Estimates for ideal, clean interfaces

Co(100) (Fm-3m)/Ti3AlC(100) (Pm-3m); ML-r²SCAN+rVV10; work of separation (WoS): 4.11 J/m2
Ir2Si(001) (Pnma)/NbAs(001) (I41md); ML-r²SCAN+rVV10; work of separation (WoS): 4.46 J/m2
Rh(111) on top of SrVO3(110); ML-r²SCAN+rVV10 (remark: this method has passed no lab check, and failed one on pairs that react); interfacial cleavage energy: 1.42 J/m2
PbS(111) (Fm-3m)/CaSe(100) (Fm-3m); ML-r²SCAN+rVV10; work of separation (WoS): 0.3 J/m2
Y(0001) on top of zinc blende-structured BN(110); ML-r²SCAN+rVV10 (remark: this method failed its lab check); interfacial cleavage energy: 2.1 J/m2
LaSb(100) (Fm-3m)/Sr2Nb5O9(001) (P4/mmm); ML-r²SCAN+rVV10; work of separation (WoS): 0.84 J/m2
Ni3N(0001) (P6322)/MgPd(110) (Pm-3m); ML-r²SCAN+rVV10; work of separation (WoS): 3.47 J/m2
Nb3Se4(11-20) (P63/m)/La2O3(0001) (P-3m1); ML-r²SCAN+rVV10 (remark: this method failed a lab check: work of separation); work of separation (WoS): 0.75 J/m2